None of the values below was calculated or measured; each is a machine-learned estimate of what the named method would yield. Some random noise has been added.

The binding energy (neutral pair relative to its separate neutral parts, positive if bound) for a single Cd atom replacing Si with Sr occupying one Ge site as its nearest neighbour in SiGe, ordered as zinc blende (the real alloy is random), according to ML-HSE06, is 1.6 eV.
Our ML-r2SCAN estimate of the work of adhesion (energy per area to part the interface into relaxed surfaces, leaving the impurity where the energy is lower) for In(101) on rock salt-type SrO(001) with an amount of F equivalent to 1/3 ML where the two meet (remark: not checked against measurements) is about 0.7 J/m².
ML-HSE06 puts the defect-pair binding energy (all species neutral, positive for attraction) for an interstitial Cr atom with the S-on-Si substitution as its nearest neighbour in SiGe, ordered as zinc blende (the real alloy is random) at about 0.9 eV.
The best-site segregation energy obtained with ML-r2SCAN for the IrGe/Ge(110) interface with one Ta atom in an interstitial position (remark: an idealized interface) is about -3.09 eV.
The ML-HSE06 functional places the complex binding energy (sum of the two neutral formation energies minus that of the neutral pair) for the first-neighbour pair formed by a single Te atom replacing C and one Pt atom in place of a host Si atom in SiC (F-43m) at 2.91 eV.
The predicted work of separation (relaxed, with the impurity staying on whichever surface gives the lower energy) for the Os(0001)/ZrO2-ended cubic perovskite-type BaZrO3(001) interface with N at a coverage of 0.41 ML (remark: not checked against measurements), using ML-r2SCAN, is 0.7 J/m2.
System: a single N interstitial at the plane of contact between Pb and Si(001) (remark: an idealized interface); functional: ML-r2SCAN; segregation energy (best interface site versus semiconductor bulk, negative values favour pile-up): -1.7 eV.
In the ML-HSE06 description of substitutional C on the Ge site with Co occupying one Si site as its nearest neighbour in SiGe, ordered as zinc blende (the real alloy is random) (remark: all defects neutral), the pairwise binding energy is 0.6 eV.
